Estimated by a model fitted to DFT

{"compound": "CdP2(100)/SrWO4(001) stack", "method": "ML-estimated r2SCAN+rVV10", "work of separation [J/m²]": 0.6}
{"compound": "YTaO4(010)/hexagonal CdS(10-10) stack", "method": "ML-estimated r2SCAN+rVV10", "work of separation [J/m²]": 0.6}
{"compound": "P63/mmc Cr2AlC(0001) on Cmcm TaB(010)", "method": "ML-estimated r2SCAN+rVV10", "work of separation [J/m²]": 6.1}
{"compound": "DyH2(111)/CoSn2(101) stack", "method": "ML-estimated r2SCAN+rVV10", "work of separation [J/m²]": 1.5}